Surrogate-model predictions

ML-predicted r2SCAN+rVV10 predicts that the MoC (11-20)/Ti$_{6}$O (10-10) interface has a work of separation per unit area of 5.37 J m-2.

ML-predicted r2SCAN+rVV10 predicts that Hf (0001) on top of B-terminated CuAl2-structured Mo$_{2}$B (001) (remark: this method has passed no lab check, and failed one on pairs that react) has an interface separation energy of 4.78 J m-2.